Estimates for ideal, clean interfaces

Formula, Theory, Remark, Work of separation [J/m^2]
film of Pd7Se2(10-1) on strontium molybdate (001), surrogate r2SCAN+rVV10, this method failed a lab check: work of separation, 0.76
film of Cu3Al(100) on disilicon dinitride oxide (010), surrogate r2SCAN+rVV10, this method failed a lab check: work of separation, 1.98
film of zirconium dodecaboride (100) on Ta2Te3(20-1), surrogate r2SCAN+rVV10, -, 0.61
Fm-3m ScSe(100) on P212121 Ag2SiO3(001), surrogate r2SCAN+rVV10, this method failed a lab check: work of separation, 2.05